Surrogate-model predictions

When C2/m TiO(20-1) on Fm-3m LaBi(100) is calculated with ML-estimated r2SCAN+rVV10, the work of separation W$_{sep}$ is 1.09 J m⁻².

When SiTe$_2$(10$\bar{1}$0) [P$\bar{3}$m1]/Mo$_2$N(101) [I4$_1$/amd] is calculated with ML-estimated r2SCAN+rVV10, the work of separation W$_{sep}$ is 3.25 J m⁻².

We ran ML-estimated r2SCAN+rVV10 on P4/mmm CuAu(110) on Pnma LaAsTe(001) (remark: this method failed a lab check: work of separation) and found that its work of separation W$_{sep}$ is 1.43 J m⁻².

We ran ML-estimated r2SCAN+rVV10 on R3c BiAlO3(11-20) on Fd-3m Si(110) and found that its work of separation W$_{sep}$ is 2.6 J m⁻².

When PtAs$_2$(100) [Pa$\bar{3}$]/Cu$_2$CdGeTe$_4$(001) [I$\bar{4}$2m] is calculated with ML-estimated r2SCAN+rVV10, the work of separation W$_{sep}$ is 0.97 J m⁻².

When VP(10$\bar{1}$0) [P6$_3$/mmc]/SrMg$_2$Bi$_2$(0001) [P$\bar{3}$m1] is calculated with ML-estimated r2SCAN+rVV10 (remark: this method failed a lab check: work of separation), the work of separation W$_{sep}$ is 0.85 J m⁻².

We ran ML-estimated r2SCAN+rVV10 on Ba$_2$MgWO$_6$(110) [Fm$\bar{3}$m]/LiAlGe(110) [F$\bar{4}$3m] and found that its work of separation W$_{sep}$ is 1.09 J m⁻².

We ran ML-estimated r2SCAN+rVV10 on GeAsSe(001) [Pnna]/Sr$_3$BiN(100) [Pm$\bar{3}$m] and found that its work of separation W$_{sep}$ is 1.11 J m⁻².

When the LiTaO$_3$(11$\bar{2}$0)/NiAl(110) interface is calculated with ML-estimated r2SCAN+rVV10 (remark: this method failed a lab check: a work of adhesion's change between two substrates), the work of separation W$_{sep}$ is 0.95 J m⁻².

When Fm-3m Na2S(111) on R-3m RbDyO2(0001) is calculated with ML-estimated r2SCAN+rVV10, the work of separation W$_{sep}$ is 0.37 J m⁻².

We ran ML-estimated r2SCAN+rVV10 on Ti$_3$O(10$\bar{1}$1) [P$\bar{3}$1c]/LiPb(11$\bar{2}$0) [R$\bar{3}$m] and found that its work of separation W$_{sep}$ is 2.03 J m⁻².

When Ge$_2$ON$_2$(110) [Cmc2$_1$]/AsS$_2$(100) [P2$_1$] is calculated with ML-estimated r2SCAN+rVV10, the work of separation W$_{sep}$ is 0.96 J m⁻².

We ran ML-estimated r2SCAN+rVV10 on MoO$_2$(010) [P2$_1$/c]/Mo$_5$Si$_3$(101) [I4/mcm] and found that its work of separation W$_{sep}$ is 2.49 J m⁻².

When ErMg(111) [Pm$\bar{3}$m]/NdPt$_2$(111) [Fd$\bar{3}$m] is calculated with ML-estimated r2SCAN+rVV10, the work of separation W$_{sep}$ is 3.68 J m⁻².

We ran ML-estimated r2SCAN+rVV10 on C2/m Ni3Sn4(001) on I4/mcm Co2B(110) and found that its work of separation W$_{sep}$ is 3.45 J m⁻².

We ran ML-estimated r2SCAN+rVV10 on Al(001) on PbWO4(001) (scheelite structure) (remark: this method failed a lab check: a work of adhesion's change between two substrates) and found that its work of separation W$_{sep}$ is 0.93 J m⁻².

When Rh(001) on SrMoO4(112) (scheelite structure) is calculated with ML-estimated r2SCAN+rVV10 (remark: this method failed a lab check: a work of adhesion's change between two substrates), the work of separation W$_{sep}$ is 1.03 J m⁻².

We ran ML-estimated r2SCAN+rVV10 on P6/mmm NbB2(0001) on I4/m Ta4N5(100) and found that its work of separation W$_{sep}$ is 3.86 J m⁻².

We ran ML-estimated r2SCAN+rVV10 on P6/mmm TaB2(10-12) on Pm-3m Ni3Si(100) and found that its work of separation W$_{sep}$ is 4.95 J m⁻².

When ZrTe$_2$(0001) [P$\bar{3}$m1]/Ti$_2$C(111) [Fd$\bar{3}$m] is calculated with ML-estimated r2SCAN+rVV10, the work of separation W$_{sep}$ is 2.2 J m⁻².

When HfIr$_3$(100) [Pm$\bar{3}$m]/Ba$_2$PdF$_6$(100) [Cmce] is calculated with ML-estimated r2SCAN+rVV10 (remark: this method failed a lab check: work of separation), the work of separation W$_{sep}$ is 1.8 J m⁻².

When Ta(110) [Im$\bar{3}$m]/CdBr$_2$(0001) [P6$_3$mc] [4H polytype] is calculated with ML-estimated r2SCAN+rVV10 (remark: this method failed a lab check: work of separation), the work of separation W$_{sep}$ is 0.73 J m⁻².

We ran ML-estimated r2SCAN+rVV10 on Cu(111) [Fm$\bar{3}$m]/NdOCl(001) [P4/nmm] (remark: this method failed a lab check: work of separation) and found that its work of separation W$_{sep}$ is 0.39 J m⁻².

When NdS$_2$(100) [P2$_1$/c]/SrZn$_2$P$_2$(10$\bar{1}$1) [P$\bar{3}$m1] is calculated with ML-estimated r2SCAN+rVV10, the work of separation W$_{sep}$ is 0.87 J m⁻².

We ran ML-estimated r2SCAN+rVV10 on Nb$_3$B$_2$(110) [P4/mbm]/Ho$_2$O$_2$Se(0001) [P$\bar{3}$m1] (remark: this method failed a lab check: work of separation) and found that its work of separation W$_{sep}$ is 2.24 J m⁻².

When V(110) [Im$\bar{3}$m]/Na(100) [Im$\bar{3}$m] is calculated with ML-estimated r2SCAN+rVV10, the work of separation W$_{sep}$ is 1.2 J m⁻².

We ran ML-estimated r2SCAN+rVV10 on Pm-3n Nb3Ge(111) on P63/mmc NbSe2(0001) and found that its work of separation W$_{sep}$ is 2.48 J m⁻².

We ran ML-estimated r2SCAN+rVV10 on Pm-3m SrTl(100) on P-3m1 Pr2O2Se(01-11) (remark: this method failed a lab check: work of separation) and found that its work of separation W$_{sep}$ is 0.91 J m⁻².

When Im-3m Li(100) on Cmcm Nb2B3(010) is calculated with ML-estimated r2SCAN+rVV10, the work of separation W$_{sep}$ is 2.06 J m⁻².

When Sb(0001) [R$\bar{3}$m]/Pd$_2$Si(0001) [P$\bar{6}$2m] is calculated with ML-estimated r2SCAN+rVV10, the work of separation W$_{sep}$ is 1.25 J m⁻².

We ran ML-estimated r2SCAN+rVV10 on InS(100) [Pnnm]/CuInS$_2$(110) [I$\bar{4}$2d] and found that its work of separation W$_{sep}$ is 0.64 J m⁻².

When Sn(100) [I4$_1$/amd]/Ni$_2$Ge(001) [Pnma] is calculated with ML-estimated r2SCAN+rVV10, the work of separation W$_{sep}$ is 3.01 J m⁻².